Formula, Theory, Work of adhesion W_adh for rigid separation [J/m²]
monolayer MoSSe (Se side down)/Pb(111) interface, ML-r²SCAN+rVV10, 0.42
monolayer α-In2Se3 (tetrahedral In down)/Ir(110) interface, ML-r²SCAN+rVV10, 2.73
monolayer WS2/Nb(110) interface, ML-r²SCAN+rVV10, 1.78
monolayer HfSe2/1T-TaS2 interface, ML-r²SCAN+rVV10, 0.27